Estimated by a model fitted to DFT

the MoP(0001)/NdPdBi(100) interface was studied in ML-predicted r²SCAN+rVV10 (remark: this method failed a lab check: work of separation), where its work of separation equals 2.77 J/m².
P63/mcm Zr5Si3(10-11) on Fm-3m CoSi2(111) was studied in ML-predicted r²SCAN+rVV10, where its work of separation equals 3.29 J/m².
Within ML-predicted r²SCAN+rVV10, the K3AuO(110)/BaZrO3(110) interface is found to have a work of separation of 0.62 J/m².
the PrPt2(110)/SrHg(110) interface was studied in ML-predicted r²SCAN+rVV10, where its work of separation equals 2.12 J/m².
Within ML-predicted r²SCAN+rVV10, Pd(001) bonded to W5Si3(101) (remark: this method has passed no lab check, and failed one on pairs that react) is found to have a work of separation of 4.48 J/m².
Fd-3m LaRu2(111) on P6/mmm ThNi2(0001) was studied in ML-predicted r²SCAN+rVV10, where its work of separation equals 3.22 J/m².
the MgGeAs2(110)/AgGaSe2(110) interface was studied in ML-predicted r²SCAN+rVV10, where its work of separation equals 1.18 J/m².
the Sr3P2O8(01-12)/ZnSnF6(01-12) interface was studied in ML-predicted r²SCAN+rVV10, where its work of separation equals 0.96 J/m².
the Ac(100)/MgB2(10-10) interface was studied in ML-predicted r²SCAN+rVV10, where its work of separation equals 3.26 J/m².
the LiGa(110)/YCu5(0001) interface was studied in ML-predicted r²SCAN+rVV10, where its work of separation equals 2.27 J/m².
Within ML-predicted r²SCAN+rVV10, the Al(111)/RuGe(100) interface (remark: this method failed a lab check: work of separation) is found to have a work of separation of 3.07 J/m².
the Pd13Te3(100)/MoSi2(001) interface was studied in ML-predicted r²SCAN+rVV10, where its work of separation equals 3.84 J/m².
Within ML-predicted r²SCAN+rVV10, the Na(110)/K3Sb(0001) interface (remark: this method failed a lab check: work of separation) is found to have a work of separation of 0.26 J/m².
Within ML-predicted r²SCAN+rVV10, the CdTe(111)B/CaMg2Bi2(0001) interface is found to have a work of separation of 0.92 J/m².
Within ML-predicted r²SCAN+rVV10, the Ir4Si5(100)/cubic GeTe(111) interface (remark: this method failed a lab check: work of separation) is found to have a work of separation of 1.22 J/m².
Within ML-predicted r²SCAN+rVV10, the V3Sb(100)/ScPd3(111) interface is found to have a work of separation of 3.22 J/m².
the Cu3VSe4(110)/AlP(100) interface was studied in ML-predicted r²SCAN+rVV10, where its work of separation equals 0.94 J/m².
P63/mmc RhTe(10-10) on Pm-3m Cu3Au(100) was studied in ML-predicted r²SCAN+rVV10, where its work of separation equals 1.8 J/m².
Within ML-predicted r²SCAN+rVV10, the BaS(100)/Sc2O3(100) interface is found to have a work of separation of 1.21 J/m².
Within ML-predicted r²SCAN+rVV10, the VH2(111)/CuGaS2(101) interface (remark: this method failed a lab check: work of separation) is found to have a work of separation of 0.98 J/m².
the In(110)/BaMg2Bi2(10-11) interface was studied in ML-predicted r²SCAN+rVV10 (remark: this method failed a lab check: work of separation), where its work of separation equals 0.63 J/m².
P63/mmc PtSn(10-11) on F-43m AlP(110) was studied in ML-predicted r²SCAN+rVV10 (remark: this method failed a lab check: work of separation), where its work of separation equals 1.65 J/m².
the ZrC(100)/Be(10-10) interface was studied in ML-predicted r²SCAN+rVV10, where its work of separation equals 2.45 J/m².
Within ML-predicted r²SCAN+rVV10, the ZnSe(110)/RbLaSe2(10-14) interface is found to have a work of separation of 0.32 J/m².
Within ML-predicted r²SCAN+rVV10, the MoC(10-11)/α-W(110) interface is found to have a work of separation of 4.92 J/m².
the Mg(0001)/PdCu3(111) interface was studied in ML-predicted r²SCAN+rVV10, where its work of separation equals 2.61 J/m².
Within ML-predicted r²SCAN+rVV10, the PtSn2(111)/MgPd(110) interface is found to have a work of separation of 1.6 J/m².
the Sr2ZnN2(110)/InSe(0001) [P-6m2] interface was studied in ML-predicted r²SCAN+rVV10, where its work of separation equals 0.37 J/m².
Within ML-predicted r²SCAN+rVV10, I4/mcm CuAl2(110) on R-3c GaF3(0001) (remark: this method failed a lab check: work of separation) is found to have a work of separation of 1.95 J/m².
Fm-3m Pt(110) on Pm-3m Ba3SnO(111) was studied in ML-predicted r²SCAN+rVV10, where its work of separation equals 3.39 J/m².
Within ML-predicted r²SCAN+rVV10, the BiOCl(001)/WSe2(0001) interface is found to have a work of separation of 0.27 J/m².
Co(0001) bonded to C-ended Ti3AlC(001) was studied in ML-predicted r²SCAN+rVV10 (remark: this method has passed no lab check, and failed one on pairs that react), where its work of separation equals 3.8 J/m².